Rough figures, taken from calculations and perturbed at random

Task: estimate the approximate HSE06 hybrid DFT result for the magnesium-calcium pair (Mg_Al–Ca_Al) in wurtzite AlN (space group P63mc).
Answer: (2-/-) thermodynamic transition level above the valence band edge 1.98 eV